Machine-learned estimates follow: all values approximate what the named method would give, and none is a calculation or measurement. Some random noise has been added.

In ML-predicted HSE06, the defect binding energy (pair and separate parts all uncharged, positive means bound) associated with substitutional Co on the Ge site with the Mg_Ge substitutional defect as its nearest neighbour in SiGe is 1.17 eV.
This section concerns an extra Zr atom between lattice sites as a nearest neighbour of substitutional O on the Ge site in SiGe (F-43m) (remark: all defects neutral), whose binding energy in ML-predicted HSE06 is about 2.5 eV.
The ML-predicted HSE06 data give the neutral-pair binding energy for a defect pair in SiGe (F-43m) with a single vanadium atom replacing Si next to the Fe_i defect as 2.1 eV.
Next is Hf on a host lattice site adjacent to W at an interstitial site in silicon, where ML-predicted HSE06 puts the association energy (energy released on pairing, with all species neutral) at 1.67 eV.
Within the ML-predicted HSE06 approximation, the pair dissociation energy (energy needed to split the neutral pair into isolated neutral defects) for a single Se atom replacing Ge adjacent to one P atom in place of a host Ge atom in SiGe (F-43m) takes the value about 0.6 eV.
Using ML-predicted HSE06, we find that the neutral-interstitial binding energy for the defect in Ge made by adding Fe at an interstitial site to the Te2V cluster is 2.8 eV.
Our ML-predicted HSE06 estimate of the pair binding energy for a pair of adjacent defects in silicon comprising the Ni-on-Si substitution and an interstitial W atom (remark: all defects neutral) is 2.5 eV.
Checked the ML-predicted HSE06 defect-pair binding energy for the nearest-neighbour configuration of an extra O atom between lattice sites and a single Nb interstitial in Si (Fd-3m) (remark: all defects neutral) and got 0.1 eV.
Result for silicon with substitutional Ti on the Si site sitting right next to Se substituting for Si (remark: all defects neutral), ML-predicted HSE06 level, binding energy: 2.1 eV.
If you need the neutral-interstitial binding energy for the Pt_i defect trapped by a cluster of four Te substituted next to a vacancy in silicon, ML-predicted HSE06 gives 0.8 eV.
Density functional theory with ML-predicted HSE06 puts the total complex binding energy (summed formation energies of the neutral constituents minus that of the neutral cluster) for the SbSnV complex in Si (Fd-3m) at 2.30 eV.
Within the ML-predicted HSE06 approximation, the defect-defect binding energy for a defect pair in SiGe with Br at a site normally held by Ge next to substitutional Cd on the Ge site (remark: all defects neutral) takes the value about 1.9 eV.
Modelling germanium containing the Co_Ge substitutional defect and a substitutional Nb atom as nearest neighbours with ML-predicted HSE06, one finds that the neutral complex binding energy is 1.8 eV.
